Estimates for ideal, clean interfaces

1. face-centered cubic platinum(100) covered by tetragonal Zr3Te(110): ML-estimated r²SCAN+rVV10 work of separation 6.19 J/m²
2. cubic Laves phase MgCu2(111) covered by cubic FeNi3(111): ML-estimated r²SCAN+rVV10 work of separation 3.82 J/m²
3. pyrochlore lanthanum stannate (100) covered by orthorhombic hafnium disilicide (010): ML-estimated r²SCAN+rVV10 (remark: this method failed a lab check: work of separation) work of separation 2.88 J/m²
4. Pna21 CdP2(110) on P2/c Lu2WO6(100): ML-estimated r²SCAN+rVV10 work of separation 1.15 J/m²
5. β-CdUO4(010) covered by orthorhombic Pd7Se4(010): ML-estimated r²SCAN+rVV10 (remark: this method failed a lab check: work of separation) work of separation 0.88 J/m²
6. orthorhombic dinickel silicide (001) covered by monoclinic tantalum ditelluride (20-1): ML-estimated r²SCAN+rVV10 work of separation 1.22 J/m²
7. Sr-terminated strontium zirconate (010) covered by niobium(110): ML-estimated r²SCAN+rVV10 (remark: this method failed a lab check: a work of adhesion's change between two substrates) work of separation 1.29 J/m²
8. tetragonal Rb2CaH4(001) covered by cubic iron(100): ML-estimated r²SCAN+rVV10 (remark: this method failed a lab check: work of separation) work of separation 0.29 J/m²
9. Fm-3m Cu(100) on P63/mmc Co(0001): ML-estimated r²SCAN+rVV10 work of separation 3.54 J/m²
10. cubic copper(I) iodide (110) covered by rhombohedral Pt2Te3(0001): ML-estimated r²SCAN+rVV10 (remark: this method failed a lab check: work of separation) work of separation 0.2 J/m²
11. tetragonal bismuth oxychloride (001) covered by tetragonal MnIr(112): ML-estimated r²SCAN+rVV10 (remark: this method failed a lab check: work of separation) work of separation 0.71 J/m²
12. rhombohedral diyttrium carbide (0001) covered by rhombohedral titanium(III) oxide (11-20): ML-estimated r²SCAN+rVV10 work of separation 2.08 J/m²